# Output of a DFT surrogate for real and hypothetical materials (not simulated directly)

Ni2Rh3Pt2 in C2/m by ML-DFT (r2SCAN) -> spin polarisation of current -5 %
Rh2InAs in P6_3/mmc by ML-DFT (r2SCAN) -> density 9.6 g/cm³
Sm3SeO7 in Amm2 by ML-DFT (r2SCAN) -> density 6.94 g/cm³
YMgCuP2 in P3m1 by ML-r²SCAN shifted to the HSE06 gap -> refractive index at 589 nm (along c) 4.43